Surrogate-model predictions

With estimated r2SCAN+rVV10, we obtain for Os(0001) on BaF2(111) (fluorite structure) (remark: this method failed a lab check: a work of adhesion's change between two substrates) a work of interfacial separation per unit area of 0.7 J m⁻².

With estimated r2SCAN+rVV10, we obtain for Pnma SrIn2O4(001) on R-3m CdCl2(0001) an interface separation energy of 0.4 J m⁻².

Calculations on hexagonal V2AlC(0001)/L12 Ni3Si(111) with estimated r2SCAN+rVV10 yield an interface separation energy of 5.5 J m⁻².

Calculations on γ-Ni(110)/CsCl-type YAg(111) with estimated r2SCAN+rVV10 yield an interface separation energy of 3.2 J m⁻².

Calculations on the interface between Sc(0001) and YF3(010) with estimated r2SCAN+rVV10 (remark: this method failed a lab check: a work of adhesion's change between two substrates) yield a work of interfacial separation per unit area of 1 J m⁻².

Calculations on hexagonal TaB2(10-12)/tetragonal NbP(103) with estimated r2SCAN+rVV10 yield an interface separation energy of 2.9 J m⁻².

Calculations on cubic Fe(110)/L12 NbRh3(100) with estimated r2SCAN+rVV10 yield an interface separation energy of 5.1 J m⁻².

With estimated r2SCAN+rVV10, we obtain for I4/mcm Hf2Si(101) on P4/nmm TaMoN(001) an interface separation energy of 2.1 J m⁻².